Properties predicted by machine learning for possibly hypothetical materials.

[ML-r2SCAN] cubic B6 Mg4 O12 Te1 (I-43m, cubic): hole effective mass = 7.3 m_0
[ML-r2SCAN+rVV10] triclinic Se4 Si3 Te8 (P1, triclinic): hole effective mass = 1.12 m_0
[ML-r2SCAN+U] orthorhombic O6 S2 U3 (Amm2, orthorhombic): hole effective mass = 2.35 m_0
[ML-r2SCAN+rVV10] monoclinic As2(H2PO3)2(C2O4) (C2/c, monoclinic): hole effective mass = 3.5 m_0
[ML-r2SCAN+rVV10] triclinic C11H10N4O3 (P-1, triclinic): hole effective mass = 8.4 m_0
[ML-r2SCAN+rVV10] monoclinic C13H19NO4S (P21, monoclinic): hole effective mass = 12.1 m_0
[ML-r2SCAN] rhombohedral Ca4 Ce3 N8 Np1 (R-3m, rhombohedral): hole effective mass = 5.8 m_0
[ML-r2SCAN+rVV10] C8H6N4O8 (P21/c): hole effective mass = 8.2 m_0
[ML-r2SCAN+rVV10] monoclinic Cu1 O8 Ta3 (C2/m, monoclinic): hole effective mass = 6.7 m_0
[ML-r2SCAN] Rb2Li3GaS4 (Ibam): hole effective mass = 1.74 m_0
[ML-r2SCAN] monoclinic Al6 Ba2 O11 (Cm, monoclinic): hole effective mass = 6.0 m_0
[ML-r2SCAN] BaCaGaF7 (P21/c): hole effective mass = 27.0 m_0
[ML-r2SCAN+rVV10] monoclinic At5 Li1 Np1 (C2/c, monoclinic): hole effective mass = 1.99 m_0
[ML-r2SCAN+rVV10] monoclinic Ga1 Hf1 O5 Sc1 (P2/m, monoclinic): hole effective mass = 2.49 m_0
[ML-r2SCAN+rVV10] triclinic C26H20Ga2Cl2F4O4 (P-1, triclinic): hole effective mass = 9.4 m_0
[ML-r2SCAN] monoclinic F5 Lu1 Ra1 (C2/c, monoclinic): hole effective mass = 9.7 m_0